Learned estimates of DFT results for real and hypothetical materials

When Cd4Se3S (Pmn21) is calculated with ML-HSEsol, the static permittivity is 9.1. When Bi3SbS6 (P21/m) is calculated with ML-DFT (r2SCAN), the electronic permittivity is 11.2. We ran ML-DFT (r2SCAN) on KScSeS (R3m) and found that its hole mass is 0.66 m_e. We ran ML-hybrid DFT (HSE06) on HfCdO3 (Pbam) (remark: without LO-TO splitting) and found that its top optical phonon is 791 cm-1. When glassy As-Se-S-Te (26 at.% Se, 20 at.% S and 13 at.% Te, balance As) is calculated with ML-DFT (r2SCAN) (remark: a learned potential made the glass), the static dielectric constant is 12.8. When Rh(001) on Sn-ended SrSnO3(010) (orthorhombic perovskite structure) is calculated with ML-r2SCAN+rVV10 (remark: this method failed a lab check), the work of separation is 2.23 J/m². We ran ML-DFT (r2SCAN) on CaY3Ta2F17 (Ibam) and found that its energy of formation is -3.88 eV/atom. When Cs4Na2AsPO8 (P2_1/m) is calculated with ML-DFT (r2SCAN), the hole mass is 13.0 m_e.